Estimated by a model fitted to DFT

estimated r2SCAN+rVV10 gives Ti2O3(11-20) (R-3c) on top of Ru2B3(10-12) (P63/mmc) an ideal work of separation (W_sep) of 2.54 J m-2.
estimated r2SCAN+rVV10 predicts that a Pt(111)/WO2(111) stack (remark: this method has passed no lab check, and failed one on pairs that react) has a separation work of 2.26 J m-2.
estimated r2SCAN+rVV10 predicts that HgPo(110) (Fm-3m) on top of Nb3Pt(110) (Pm-3n) has an ideal work of separation (W_sep) of 2.88 J m-2.
estimated r2SCAN+rVV10 gives Cmc21 BaMgF4(010) on I-42d CuGaSe2(101) an ideal work of separation (W_sep) of 0.27 J m-2.
estimated r2SCAN+rVV10 gives Ag(100) (Fm-3m) on top of ZnWO4(110) (P2/c) (remark: this method failed a lab check: work of separation) an ideal work of separation (W_sep) of 0.83 J m-2.
estimated r2SCAN+rVV10 predicts that LaPt2(110) (Fd-3m) on top of TaN(10-11) (P-62m) has an ideal work of separation (W_sep) of 2.81 J m-2.
estimated r2SCAN+rVV10 gives TbN(100) (Fm-3m) on top of ScTaO4(010) (P2/c) an ideal work of separation (W_sep) of 1.7 J m-2.
estimated r2SCAN+rVV10 predicts that P4/mmm SrNb4O6(001) on P-3m1 Ba3MgNb2O9(01-11) (remark: this method failed a lab check: work of separation) has an ideal work of separation (W_sep) of 2.96 J m-2.
estimated r2SCAN+rVV10 predicts that Hf3AlN(010) (Cmcm) on top of W2B(101) (I4/mcm) has an ideal work of separation (W_sep) of 4.96 J m-2.
estimated r2SCAN+rVV10 gives SnSe2(0001) (P-3m1) on top of GaAs(111)A (F-43m) an ideal work of separation (W_sep) of 0.82 J m-2.
estimated r2SCAN+rVV10 predicts that InGaO3(0001) (P63/mmc) on top of AgInS2(101) (I-42d) has an ideal work of separation (W_sep) of 0.85 J m-2.
estimated r2SCAN+rVV10 gives VNi3(112) (I4/mmm) on top of Co(10-10) (P63/mmc) an ideal work of separation (W_sep) of 4.56 J m-2.